Wherever a method is named below, the value is a machine-learned estimate of what it would give, not a calculation or measurement. Some random noise has been added.

We report the surrogate r2SCAN interfacial work of separation (both surfaces relaxed, impurity retained by the one that binds it more strongly) for the Cd(0001)/rock salt-type HfC(001) interface after the addition of Cl at an areal density of 3.7 nm^-2 (remark: not checked against measurements) as 0.8 J/m2.
With surrogate HSE06, the pairwise binding energy for B at an interstitial site taken up by a single O vacancy in polar orthorhombic HfO2 (remark: all defects neutral) is 1.16 eV.
If surrogate HSE06 is used for one F atom in an interstitial position paired with the Bi-on-P substitution at nearest-neighbour distance in zinc-blende InP, the resulting association energy (energy released on pairing, with all species neutral) is 0.34 eV.
Method: surrogate HSE06; property: defect-pair binding energy; structure: the 1NN complex of an interstitial Zr atom with a vacancy left by a missing Ge atom in SiGe (remark: all defects neutral); value: about 2.8 eV.
The surrogate HSE06 functional places the pair dissociation energy (energy needed to split the neutral pair into isolated neutral defects) for one Se atom in place of a host Ge atom immediately neighbouring an extra W atom between lattice sites in germanium at 1.0 eV.
